# Machine-learning estimates for possibly hypothetical materials (not simulated directly)

formula & method & remark & electron barrier [eV] \\
\hline
P42/mnm MoO2(001)/P63mc BeO(10-10) & ML-r²SCAN+rVV10 with HSE06 band edges & this method failed a lab check & 5.53 \\
Pm-3m NdHg(110)/I-42d CuInTe2(001), fit 2 & ML-r²SCAN+rVV10 with HSE06 band edges & this method failed a lab check; 4f levels left out & 0.44 \\
I4/m Ta4N5(100) on I4/mmm Rb2HgO2(110) & ML-r²SCAN+rVV10 with HSE06 band edges & this method failed a lab check & 0.62 \\
Pm-3m TmAu(100)/I-4 BPO4(100) & ML-r²SCAN+rVV10 with HSE06 band edges & this method failed a lab check; 4f levels left out & 3.19 \\
P6/mmm YCo5(0001)/P212121 GeF2(101) & ML-r²SCAN+rVV10 with HSE06 band edges & this method failed a lab check & 2.26 \\
P-3m1 Ta2C(01-11)/Aea2 Si2CN4(100) & ML-r²SCAN+rVV10 with HSE06 band edges & this method failed a lab check & 3.06 \\
Fm-3m ThN(111)/P31c Ge3N4(10-10) & ML-r²SCAN+rVV10 with HSE06 band edges & this method failed a lab check & 1.21 \\
Cmcm Hf3AlN(001)/P63/mmc Al5C3N(0001) & ML-r²SCAN+rVV10 with HSE06 band edges & this method failed a lab check & 0.41 \\
P42/mnm TaO2(100)/Fd-3m Ge(111) & ML-r²SCAN+rVV10 with HSE06 band edges & this method failed a lab check & 0.75 \\
Pm-3m BaNbO3(100) on F-43m GaN(110) & ML-r²SCAN+rVV10 with HSE06 band edges & this method failed a lab check & 0.56 \\
Pmmn Ag3Sn(100)/P42/mnm GeO2(100) & ML-r²SCAN+rVV10 with HSE06 band edges & this method failed a lab check & -0.20 \\
I4/mmm In(001)/I-42d CuAlS2(101) & ML-r²SCAN+rVV10 with HSE06 band edges & this method failed a lab check & 1.68 \\
Fd-3m Ti2C(100) on R-3c GaF3(11-20) & ML-r²SCAN+rVV10 with HSE06 band edges & this method failed a lab check & 0.91 \\
Pm-3n V3Ge(110)/Fm-3m CaO(100), fit 2 & ML-r²SCAN+rVV10 with HSE06 band edges & this method failed a lab check & 1.15 \\
I4/mcm CuAl2(110)/Fm-3m Ar(111), fit 4 & ML-r²SCAN+rVV10 with HSE06 band edges & this method failed a lab check & 3.69 \\
R-3m PdCoO2(0001)/Cmcm AgCuS(010) & ML-r²SCAN+rVV10 with HSE06 band edges & this method failed a lab check & 0.60 \\